Estimated by a model fitted to DFT

{"compound": "HfO2", "space_group": "P21/c", "system": "interstitial W atom, q = +6, monoclinic", "method": "ML-predicted r2SCAN", "long-range migration barrier [eV]": 2.43}
{"compound": "silicon", "system": "nearest-neighbour pair of the C-on-Si substitution and one P atom in place of a host Si atom", "method": "surrogate HSE06", "fixed-charge binding energy (q = 0) [eV]": -0.09}
{"compound": "Ta", "space_group": "Im-3m", "system": "Mg_Ta–V_Ta complex, bcc", "method": "ML-predicted r2SCAN", "migration barrier [eV]": 0.8}
{"compound": "MgO", "system": "Y on the Mg site paired with a Mg vacancy with charge -1, rock-salt", "method": "surrogate r2SCAN", "migration barrier [eV]": 2.8}
{"compound": "β-Ga2O3", "system": "Mn_Ga-Nb_Ga pair", "method": "surrogate HSE06", "remark": "shallow levels aren't counted", "ε(+3/+2) referenced to the valence band edge [eV]": 0.92}
{"compound": "wurtzite AlN", "system": "complex of Li in place of one Al atom and an extra, interstitial N atom", "method": "estimated HSE06", "remark": "shallow levels aren't counted", "-2/-3 level relative to the VBM [eV]": 4.35}
{"compound": "zinc-blende SiGe", "space_group": "F-43m", "system": "interstitial Cu next to interstitial Ni, an ordered alloy", "method": "ML-predicted HSE06", "binding energy (positive if they attract) (between neutral defects) [eV]": 0.31}
{"compound": "wurtzite GaN", "system": "Y on Ga's site next to a vacancy of Ga", "method": "estimated HSE06", "remark": "shallow levels aren't counted", "-2/-3 thermodynamic level (from VBM) [eV]": 2.21}